| Crystal | Symmetry | Case | Theory | Remark | Result |
|---|---|---|---|---|---|
| TiWAl2 | P-1, no. 2 | - | ML-r2SCAN meta-GGA | - | formation energy -0.26 eV/atom |
| Sr3In2P4 | Pnnm, no. 58 | - | ML-r2SCAN+rVV10 | - | formation energy -1.02 eV/atom |
| K2BaF4 | I41/amd | at 300 K | ML-r2SCAN meta-GGA | - | isotopically pure lattice thermal conductivity 2.49 W/(m K) |
| InP/ZnSSe (56.25% Se) heterojunction, pseudomorphic on InP(001) | - | - | ML-HSE06 + SOC | this method failed a lab check | electron barrier from the first layer into the second 0.32 eV |